Surrogate-model predictions

surrogate r2SCAN+rVV10 run on L-Mg2NF(001)/orthorhombic Na2PtO2(010) junction finished: work of separation W_sep = 0.84 J/m2
surrogate r2SCAN+rVV10 run on tetragonal SrGa4(112)/cubic LaTe(100) junction finished: work of separation W_sep = 1.2 J/m2
surrogate r2SCAN+rVV10 run on Ca(001) on AlN(11−20) (wurtzite structure) (remark: this method failed its lab check) finished: work of separation W_sep = 1.67 J/m2
surrogate r2SCAN+rVV10 run on α-V2C(010)/orthorhombic Hf3AlN(010) junction finished: work of separation W_sep = 4.24 J/m2
surrogate r2SCAN+rVV10 run on hexagonal Pt2Si3(10-10)/tetragonal TiAl(110) junction finished: work of separation W_sep = 2.89 J/m2
surrogate r2SCAN+rVV10 run on orthorhombic Pd2B(110)/L21 Co2FeAl(100) junction finished: work of separation W_sep = 3.41 J/m2
surrogate r2SCAN+rVV10 run on bcc Li(100)/trigonal La2O2S(0001) junction (remark: this method failed a lab check: work of separation) finished: work of separation W_sep = 0.9 J/m2
surrogate r2SCAN+rVV10 run on fcc Al(111)/tetragonal BaMoO4(001) junction (remark: this method failed a lab check: work of separation) finished: work of separation W_sep = 0.6 J/m2
surrogate r2SCAN+rVV10 run on C2/m CoGe(110) on P-3m1 Ac2O3(0001) (remark: this method failed a lab check: work of separation) finished: work of separation W_sep = 1.35 J/m2
surrogate r2SCAN+rVV10 run on cubic YH2(111)/hexagonal Sm(0001) junction finished: work of separation W_sep = 1.83 J/m2
surrogate r2SCAN+rVV10 run on Al(001) on rock salt-structured NaCl(110) (remark: this method failed a lab check: a work of adhesion's change between two substrates) finished: work of separation W_sep = 0.33 J/m2
surrogate r2SCAN+rVV10 run on bcc Mo(100)/monoclinic Ag2SiS3(001) junction (remark: this method failed a lab check: work of separation) finished: work of separation W_sep = 2.44 J/m2
surrogate r2SCAN+rVV10 run on tetragonal W2B(001)/cubic BaMoO3(100) junction finished: work of separation W_sep = 5.03 J/m2
surrogate r2SCAN+rVV10 run on Fm-3m SnTe(110) on Fd-3m La2Zr2O7(110) finished: work of separation W_sep = 0.47 J/m2
surrogate r2SCAN+rVV10 run on rock-salt NdS(100)/cubic BaNbO3(100) junction finished: work of separation W_sep = 2.39 J/m2
surrogate r2SCAN+rVV10 run on R32 Ni3S2(10-11) on Fd-3m ZnCr2O4(100) (remark: this method failed a lab check: work of separation) finished: work of separation W_sep = 1.33 J/m2